Calculated results with some random noise added

Calculations on Be on B's site next to a vacancy of B in cubic BAs (F-43m) with approximate hybrid DFT (HSE06) yield an E_c − ε(0/-) of 1.44 eV. Calculations on a vacancy of C next to interstitial H in 4H-SiC (P63mc) with approximate hybrid DFT (HSE06) yield an E_c − ε(3+/+) of 2.36 eV. With approximate hybrid DFT (HSE06), we obtain for a V(In)-Si(In) pair in CuAu-I ordered In0.5Ga0.5As (an ordered alloy) an E_c − ε(0/-) of 0.44 eV. Calculations on a W(Hf)-Sr(Hf) pair in baddeleyite-type HfO2 with approximate hybrid DFT (HSE06) yield an E_c − ε(-/2-) of 1.86 eV. Calculations on a H(i)-V(Sn) pair in tetragonal rutile SnO2 with approximate hybrid DFT (HSE06) (remark: the host may rearrange around v_Sn–H_i(0); v_Sn–H_i can rearrange into a lower defect) yield an E_c − ε(0/2-) of 0.73 eV. With approximate hybrid DFT (HSE06), we obtain for a Sc(Hf)-N(O) pair in ordered Hf0.5Zr0.5O2 (Pc) (an ordered alloy) an E_c − ε(3+/2+) of 4.16 eV. With approximate hybrid DFT (HSE06), we obtain for an O(N)-Hf(Al) pair in AlN an E_c − ε(2+/+) of 2.03 eV. With approximate hybrid DFT (HSE06), we obtain for As on Si's site next to S on O's site in alpha-quartz SiO2 (P3221) an E_c − ε(0/-) of 3.41 eV. With approximate hybrid DFT (HSE06), we obtain for a V(O)-Ca(Zr) pair in m-ZrO2 an E_c − ε(0/-) of 1.06 eV. With approximate hybrid DFT (HSE06), we obtain for an O(i) center in beta-Si3N4 (P63/m) a donor ionization energy (+/0) of 5.59 eV. Calculations on a N(O)-N(O) pair in rhombohedral LaAlO3 (R-3c) with approximate hybrid DFT (HSE06) yield a donor ionization energy (+/0) of 2.61 eV. Calculations on a Mg(Al)-C(Al) pair in α-Al2O3 (R-3c) with approximate hybrid DFT (HSE06) (remark: C_Al–Mg_Al(-5) has rearranged away from the named sites; the host may rearrange around C_Al–Mg_Al(-5); some electrons of C_Al–Mg_Al(-5) may be the host's own; C_Al–Mg_Al(-5) may not be converged; C_Al–Mg_Al(-6) can rearrange into a lower defect; C_Al–Mg_Al(-6) has rearranged away from the named sites; the host may rearrange around C_Al–Mg_Al(-6); some electrons of C_Al–Mg_Al(-6) may be the host's own; C_Al–Mg_Al(-6) may not be converged) yield an E_c − ε(5-/6-) of -0.24 eV. Calculations on a vacancy of Ca next to a vacancy of F in CaF2 (Fm-3m) with approximate hybrid DFT (HSE06) (remark: the host may rearrange around v_Ca–v_F(+1)) yield a donor ionization energy (+/0) of 8.22 eV. Calculations on a V(Cd)-Ga(Cd) pair in CdTe with approximate hybrid DFT (HSE06) yield an E_c − ε(+/-) of 1.05 eV.